Ti3AlC(111)/Ba2ZnN2(110) stack, lattice match 4 by ML-r2SCAN+rVV10 with HSE06 band edges (remark: this method failed a lab check) -> n-SBH -0.02 eV